Estimates from a network trained on simulations for materials that may not exist:

ML-rev-vdW-DF2 run on In2Ge6TeAs (space group P63mc, hexagonal) finished: predicted band gap = 0.00 eV
ML-DFT (r2SCAN) run on CaRuGeN (space group P4/nmm, tetragonal) finished: plasma frequency = 3.85 eV
ML-r²SCAN with HSE06 band edges run on Bi2Ge3O9 (space group P63/m, hexagonal), S_{O}, under the most favorable growth conditions for the defect (remark: further charges may be stable) finished: formation energy with Fermi level in mid gap = 1.46 eV
ML-r²SCAN+rVV10 run on ZrO2-BaO-HfO2-Al2O3 glass (16.9 mol% BaO, 14.8 mol% HfO2 and 5.8 mol% Al2O3, balance ZrO2) (remark: a learned potential made the glass) finished: formation energy = -3.59 eV/atom